Q: What does ML-r2SCAN+rVV10 with HSE06 band edges give for Fm-3m LiF(100) on R-3m Ba3V2O8(01-12)?
A: The valence offset (film less substrate) is -2.40 eV.

Task: estimate the ML-r2SCAN+rVV10 with HSE06 band edges result for a film of ZrO$_{2}$ (110) [Fm-3m] on ZrSiO$_{4}$ (100) [I4$_{1}$/amd].
Answer: valence offset (film less substrate) 0.83 eV

Q: What does ML-r2SCAN+rVV10 with HSE06 band edges give for a film of Mg$_{2}$Si (110) [Fm-3m] on RbNdO$_{2}$ (10-14) [R-3m] (remark: 4f levels left out)?
A: The valence offset (film less substrate) is 3.24 eV.

Q: What does ML-r2SCAN+rVV10 with HSE06 band edges give for a film of NbO$_{2}$ (100) [I4$_{1}$/a] on BP (110) [F-43m]?
A: The valence offset (film less substrate) is -0.34 eV.

Task: estimate the ML-r2SCAN+rVV10 with HSE06 band edges result for a film of CuNbO$_{3}$ (021) [C2/m] on MoTe$_{2}$ (0001) [P6$_{3}$/mmc].
Answer: valence offset (film less substrate) -1.12 eV

Q: What does ML-r2SCAN+rVV10 with HSE06 band edges give for a film of Si (110) [Fd-3m] on CsICl$_{2}$ (01-12) [R-3m]?
A: The valence offset (film less substrate) is 0.80 eV.

Q: What does ML-r2SCAN+rVV10 with HSE06 band edges give for P2/c GdTaO4(001) on Cmc21 Si2N2O(110) (remark: 4f levels left out)?
A: The valence offset (film less substrate) is -1.22 eV.

Task: estimate the ML-r2SCAN+rVV10 with HSE06 band edges result for a film of CuGaS$_{2}$ (110) [I-42d] on Ag$_{2}$O (110) [Pn-3m].
Answer: valence offset (film less substrate) 0.11 eV

Task: estimate the ML-r2SCAN+rVV10 with HSE06 band edges result for a film of CuAlO$_{2}$ (10-10) [P6$_{3}$/mmc] on Al$_{2}$O$_{3}$ (100) [C2/m].
Answer: valence offset (film less substrate) 1.96 eV

Q: What does ML-r2SCAN+rVV10 with HSE06 band edges give for a film of SiC (110) [F-43m] on AlNbO$_{4}$ (110) [C2/m]?
A: The valence offset (film less substrate) is 2.55 eV.

Q: What does ML-r2SCAN+rVV10 with HSE06 band edges give for Cmc21 ZrGeTe4(010) on P-43m Cu3TaSe4(110), fit 2?
A: The valence offset (film less substrate) is 0.41 eV.

Task: estimate the ML-r2SCAN+rVV10 with HSE06 band edges result for Cc Cu2GeS3(010) on Pm-3m PbTiO3(100).
Answer: valence offset (film less substrate) 1.50 eV

Q: What does ML-r2SCAN+rVV10 with HSE06 band edges give for I4/mmm Ba2SnO4(001) on P63/mmc SrCuAs(10-10)?
A: The valence offset (film less substrate) is -3.27 eV.

Task: estimate the ML-r2SCAN+rVV10 with HSE06 band edges result for P21/m V2O5(001) on P41212 SiO2(101).
Answer: valence offset (film less substrate) 0.10 eV

Task: estimate the ML-r2SCAN+rVV10 with HSE06 band edges result for a film of BN (0001) [P6$_{3}$/mmc] on NaBiO$_{3}$ (0001) [R-3].
Answer: valence offset (film less substrate) 0.60 eV

Task: estimate the ML-r2SCAN+rVV10 with HSE06 band edges result for a film of GeAsSe (001) [Pnna] on GaAs (100) [F-43m], fit 2.
Answer: valence offset (film less substrate) -1.52 eV